NiSi(001) [Pnma]/CdF2(111) [Fm-3m] interface / ML-r2SCAN+rVV10 with HSE06 band edges (remark: this method failed a lab check) / hole barrier 5.01 eV
R-3m Sb(0001) on R-3m CuAlO2(11-20) / ML-r2SCAN+rVV10 with HSE06 band edges (remark: this method failed a lab check) / hole barrier 1.48 eV
P-3m1 TiTe2(0001) on Cmce BaSiN2(010) / ML-r2SCAN+rVV10 with HSE06 band edges (remark: this method failed a lab check) / hole barrier 0.39 eV
BaNb7O9(001) [P4/mmm]/AgInTe2(001) [I-42d] interface / ML-r2SCAN+rVV10 with HSE06 band edges (remark: this method failed a lab check) / hole barrier 0.43 eV
Fm-3m YH2(111) on P-3m1 La2O3(0001) / ML-r2SCAN+rVV10 with HSE06 band edges (remark: this method failed a lab check) / hole barrier 4.26 eV
ThIr5(0001) [P6/mmm]/Si(100) [Fd-3m] interface / ML-r2SCAN+rVV10 with HSE06 band edges (remark: this method failed a lab check) / hole barrier 0.54 eV
Fm-3m Au(110) on R-3c AlF3(11-20) / ML-r2SCAN+rVV10 with HSE06 band edges (remark: this method failed a lab check) / hole barrier 7.85 eV
Ti(0001) [P6_3/mmc]/Ca4Bi2O(001) [I4/mmm] interface / ML-r2SCAN+rVV10 with HSE06 band edges (remark: this method failed a lab check) / hole barrier 0.91 eV
V2AlC(0001) [P6_3/mmc]/TeO2(101) [P4_12_12] interface / ML-r2SCAN+rVV10 with HSE06 band edges (remark: this method failed a lab check) / hole barrier 2.38 eV
Ag(111) [Fm-3m]/Mg2V2O7(001) [P-1] interface / ML-r2SCAN+rVV10 with HSE06 band edges (remark: this method failed a lab check) / hole barrier 3.79 eV
Fm-3m Pd(110) on P63/mmc MoTe2(0001) / ML-r2SCAN+rVV10 with HSE06 band edges (remark: this method failed a lab check) / hole barrier 0.65 eV
Cu(100) [Fm-3m]/Ag2ZnSnS4(103) [I-42m] interface / ML-r2SCAN+rVV10 with HSE06 band edges (remark: this method failed a lab check) / hole barrier 0.94 eV
Fm-3m Ag(100) on P42/mbc PdSe(100) / ML-r2SCAN+rVV10 with HSE06 band edges (remark: this method failed a lab check) / hole barrier 0.72 eV
Fm-3m Au(100) on Imma SiB3(110) / ML-r2SCAN+rVV10 with HSE06 band edges (remark: this method failed a lab check) / hole barrier 1.01 eV
Cmcm ScGe(111) on Pnma Ca2Sn(001) / ML-r2SCAN+rVV10 with HSE06 band edges (remark: this method failed a lab check) / hole barrier -0.11 eV
Co2AlSi2(01-11) [P-3m1]/CaF2(110) [Fm-3m] interface / ML-r2SCAN+rVV10 with HSE06 band edges (remark: this method failed a lab check) / hole barrier 6.43 eV
Co2B(110) [I4/mcm]/MgI2(0001) [P-3m1] interface / ML-r2SCAN+rVV10 with HSE06 band edges (remark: this method failed a lab check) / hole barrier 3.21 eV
TiIr3(100) [Pm-3m]/InSe(0001) [P6_3/mmc] interface / ML-r2SCAN+rVV10 with HSE06 band edges (remark: this method failed a lab check) / hole barrier 0.70 eV
MoN(10-10) [P6_3mc]/Ga2O3(100) [C2/m] interface / ML-r2SCAN+rVV10 with HSE06 band edges (remark: this method failed a lab check) / hole barrier 4.02 eV
Ru5Si3(110) [Pbam]/SrMg2As2(0001) [P-3m1] interface, fit 3 / ML-r2SCAN+rVV10 with HSE06 band edges (remark: this method failed a lab check) / hole barrier 1.09 eV
Ta2C(10-10) [P-3m1]/La2Si2O7(001) [P2_1/c] interface / ML-r2SCAN+rVV10 with HSE06 band edges (remark: this method failed a lab check) / hole barrier 4.43 eV
TiN(100) [Fm-3m]/SrTe(100) [Fm-3m] interface / ML-r2SCAN+rVV10 with HSE06 band edges (remark: this method failed a lab check) / hole barrier 1.76 eV
IrSi(010) [Pnma]/SbI3(0001) [R-3] interface / ML-r2SCAN+rVV10 with HSE06 band edges (remark: this method failed a lab check) / hole barrier 1.63 eV
ZrRu(100) [Pm-3m]/ZnWO4(010) [P2/c] interface / ML-r2SCAN+rVV10 with HSE06 band edges (remark: this method failed a lab check) / hole barrier 4.10 eV